A machine-learned model estimated all of the following values to approximate the stated functional; they are not calculations or measurements. Some random noise has been added.

The value we adopt for the ML-predicted hybrid DFT (HSE06) E_b for neutral defects (energy cost of separating the pair) of the La(Si)-O(Si) associate in diamond cubic Si is 3.7 eV.
The ML-predicted hybrid DFT (HSE06) value of the binding energy (positive if they attract) (between neutral defects) for the Ru_i-Cu_i associate in zinc-blende SiGe (an ordered alloy) is 0.8 eV.
Turning to Au on Si's site next to interstitial vanadium in zinc-blende SiGe (F-43m, an ordered alloy), the ML-predicted hybrid DFT (HSE06) binding energy (positive if they attract) (between neutral defects) amounts to about 1.7 eV.
ML-predicted DFT (r2SCAN) puts the segregation energy (minimum dopant energy over interface sites minus its energy within the semiconductor) for the Cu_i defect in the interfacial region of TaN (rock salt)/SiGe (110) (remark: an idealized interface) at -1.6 eV.
The short answer is that the ML-predicted hybrid DFT (HSE06) binding energy (neutral defects, positive if bound) for Sn on Ga's site next to interstitial F in β-Ga2O3 (C2/m) is 3.3 eV.
ML-predicted hybrid DFT (HSE06) puts the pairing energy for neutral pair from neutral constituents (positive = bound) for the S interstitial adjacent to the S interstitial in diamond-cubic Ge (Fd3̄m, cubic) at 0.9 eV.
The E_bind (neutral defects, energy cost of separating the pair) that ML-predicted hybrid DFT (HSE06) assigns to Fe on Si's site next to Sn on Si's site in diamond cubic Si (Fd-3m) is about 0.3 eV.
In ML-predicted r2SCAN+rVV10, the relaxed separation work (lower of the values for leaving the impurity on the film or on the substrate) associated with a film of TiN (001) on CaF₂ (110) with a sheet density of 6.0e14 Cl atoms per cm² at the interface (remark: this method failed a lab check: a work of adhesion's change between two substrates) is about 0.60 J m-2.
Density functional theory with ML-predicted hybrid DFT (HSE06) puts the pairing energy for neutral pair from neutral constituents (> 0 is attractive) for the Mo–P complex (Mo_Ge–P_Ge) in α-germanium at 1.73 eV.
Density functional theory with ML-predicted hybrid DFT (HSE06) puts the pair binding energy for the Au adatom next to substitutional Zn on the Te site in MoTe₂ monolayer (remark: all defects neutral) at about 1.5 eV.
